# Properties predicted by machine learning for possibly hypothetical materials (not first-principles results)

| Crystal | Symmetry | System | Method | E_mig [eV] |
|---|---|---|---|---|
| LaCdAsSe | P3m1 | As migration by the interstitial mechanism, charge: 2, path: the easiest | ML-HSE06 on a learned potential's paths | 0.58 |
| monoclinic CoTiN₂ | No. 12 | N diffusion via vacancies, path: the easiest | ML-r²SCAN on a learned potential's paths | 1.84 |
| BaCaTi2O6 | I4mm | O migration by the vacancy mechanism, charge: -2, path: the easiest | ML-HSE06 on a learned potential's paths | 0.41 |
| hexagonal La₃LiSiSe₇ | No. 173 | Li diffusion via vacancies, ion charge: 1, path: the easiest | ML-r²SCAN+rVV10 on a learned potential's paths | 0.65 |
| hexagonal TaRu₃ | No. 194 | Ru diffusion via vacancies, path: the easiest | ML-r²SCAN on a learned potential's paths | 1.46 |
| Rh7La4S4 | C2/m | S migration by the vacancy mechanism, path: the easiest | ML-r²SCAN on a learned potential's paths | 2.13 |
| hexagonal BaAuSe | No. 194 | Se diffusing interstitially, path: the easiest | ML-r²SCAN+rVV10 on a learned potential's paths | 0.41 |
| ZnSe | F-43m | Zn migration by the vacancy mechanism, charge: 2, path: the easiest | ML-HSE06 on a learned potential's paths | 1.22 |
| hexagonal niobium diboride | No. 191 | B diffusion via vacancies, path: the easiest | ML-r²SCAN on a learned potential's paths | 1.42 |
| hexagonal Fe₂Mo₃O₈ | No. 186 | Fe diffusion via vacancies, ion charge: 2, path: the easiest | ML-r²SCAN+U on a learned potential's paths | 1.09 |
| monoclinic C₂H₃MnN₉O | No. 14 | O diffusion via vacancies, ion charge: -2, path: the easiest | ML-HSE06 on a learned potential's paths | 1.53 |
| hexagonal MgTa₄O₁₁ | No. 182 | O diffusion via vacancies, ion charge: -2, path: the easiest | ML-r²SCAN on a learned potential's paths | 0.64 |